Crystal & Space group & Method & G [GPa] \\
\hline
TiThTe$_{4}$ & C2/m, #12 & ML-r2SCAN+rVV10 & 14.9 \\
Sc$_{4}$GeTe$_{3}$ & Pm-3m, #221 & ML-r2SCAN+rVV10 & 43.8 \\
Sr$_{4}$Mg$_{9}$Ti$_{3}$O$_{19}$ & Cm, #8 & ML-r2SCAN meta-GGA & 78 \\
Nd$_{2}$B$_{8}$O$_{15}$ & P2/c, #13 & ML-r2SCAN meta-GGA & 106 \\
Ba4Sc4W5O3 & P3m1 & ML-r2SCAN+rVV10 & 30.8 \\
V$_{2}$W$_{2}$O$_{11}$ & P2$_{1}$2$_{1}$2$_{1}$, #19 & ML-r2SCAN meta-GGA & 42.2 \\
Mg$_{23}$Zn$_{8}$GeS$_{32}$ & P-42m, #111 & ML-r2SCAN meta-GGA & 22.7 \\
Hf4Ti3 & P63/m & ML-r2SCAN meta-GGA & 52 \\